| formula | space group | theory | vibrational free energy (600 K) [meV/atom] |
|---|---|---|---|
| manganese(II) bromide | R-3m | ML-r²SCAN+U+rVV10 | -206 |
| Mg₈Te₇Se | F-43m | ML-r²SCAN+rVV10 | -179 |
| LaCr2P5O17 | I-4m2 | ML-r²SCAN+U | 7 |
| Cd₃Sb₄(V₂H₄)₂(OH)₂S₈ | P-1 | ML-r²SCAN+rVV10 | -29 |